the β-Al<sub>0.75</sub>In<sub>0.5</sub>Ga<sub>0.75</sub>O<sub>3</sub>–β-Ga<sub>2</sub>O<sub>3</sub> heterointerface, (001) orientation, at the in-plane lattice constant of β-Ga<sub>2</sub>O<sub>3</sub> was studied in an ML model of a dielectric-dependent hybrid + SOC (remark: this method failed a lab check), where its conduction band lineup (β-Ga<sub>2</sub>O<sub>3</sub> measured from β-Al<sub>0.75</sub>In<sub>0.5</sub>Ga<sub>0.75</sub>O<sub>3</sub>) equals -0.05 eV. Within ML-r²SCAN, a neutral Ti vacancy in PdTi3 (I4/mmm) (Ti-rich) is found to have a ΔE<sub>f</sub> of 2.08 eV. A Hf-site vacancy in KGdHfO<sub>4</sub> (Cmcm) was studied in ML-HSE06 (remark: further charges may be stable), where its (0/+) donor level above the valence band equals 1.06 eV. Pnnm CuSe2(010) on Fd-3m Y2Ti2O7(100) was studied in ML-r2SCAN+rVV10 with HSE06 band edges (remark: this method failed a lab check), where its E<sub>c</sub> − E<sub>F</sub> at the interface equals 1.87 eV.